{"formula": "Li7O2", "sg": "P21/m", "xc": "ML-r2SCAN meta-GGA", "G-modulus [GPa]": 15.4}
{"formula": "O4RaTe", "sg": "P6_422, hexagonal", "xc": "ML-r2SCAN meta-GGA", "bulk modulus K [GPa]": 74}
{"formula": "double-layer HfSe3", "xc": "ML-r²SCAN+rVV10", "remark": "this method failed a lab check", "work of adhesion (W_ad) [J/m^2]": 0.339}
{"formula": "amorphous La95Zn5 oxide", "xc": "ML-r²SCAN with HSE06's shift", "remark": "a learned potential made the glass; this method failed a lab check", "estimated Tauc gap [eV]": 4.77}
{"formula": "Sn0.25Ge0.75/ZnS0.125Se0.875 on Ge(110)", "xc": "ML-HSE06 + spin-orbit coupling", "remark": "this method failed a lab check", "conduction band offset ΔE_c (positive if lower in Sn0.25Ge0.75) [eV]": 0.25}
{"formula": "MgF2 (101)–Au (001) interface", "xc": "ML-r²SCAN+rVV10 with HSE06 band edges", "Schottky barrier to the conduction band [eV]": 3.82}
{"formula": "Ba2NiO6U", "sg": "P2_1/c, monoclinic", "xc": "ML-r2SCAN meta-GGA", "bulk modulus K [GPa]": 118}
{"formula": "junction between LaLuO3 and BaZr0.25Sn0.75O3 grown on LaYO3(001)", "xc": "an ML model of a dielectric-dependent hybrid + spin-orbit coupling", "remark": "this method failed a lab check", "valence band offset ΔE_v (positive if lower in BaZr0.25Sn0.75O3) [eV]": 0.72}
{"formula": "mäkinenite (NiSe)", "xc": "ML-r2SCAN meta-GGA", "G-modulus [GPa]": 50}
{"formula": "Cd2Pt3S8", "sg": "P3m1", "xc": "ML-r²SCAN+U", "bulk modulus K [GPa]": 48.1}
{"formula": "NbO3Rb", "sg": "P4_2/m, tetragonal", "case": "Ca dopant on a Rb site", "xc": "ML-DD-RSH-CAM", "remark": "further charges may be stable", "acceptor ionization energy (0/1-) [eV]": 6.30}
{"formula": "Ba2CaS3", "sg": "P-3m1, trigonal", "xc": "ML-HSE06 hybrid DFT", "optical dielectric constant": 4.40}